O6TcTi2 (P-421m) was studied in ML-r²SCAN+U, where its hole effective mass m_h* equals 3.9 m_0. As4Bi2P6S27Sr3 (C2) was studied in ML-r²SCAN+U, where its hole effective mass m_h* equals 4.1 m_0. Within ML-r2SCAN, Sr2H3At (P-3m1) is found to have a hole effective mass m_h* of 0.37 m_0. Ca2O8Ti3 (C2/c) was studied in ML-r2SCAN, where its hole effective mass m_h* equals 3.7 m_0. Within ML-r²SCAN+rVV10, Ca2MgNP (Cmc21) is found to have a hole effective mass m_h* of 0.71 m_0. Within ML-r²SCAN+rVV10, Na2Ni3Sb2S6N10 (P21) is found to have a hole effective mass m_h* of 5.2 m_0. AgInMg2Te4 (Pmn21) was studied in ML-r²SCAN+rVV10, where its hole effective mass m_h* equals 0.89 m_0. Within ML-r²SCAN+rVV10, C9H16P2O7S (P21) is found to have a hole effective mass m_h* of 10.7 m_0.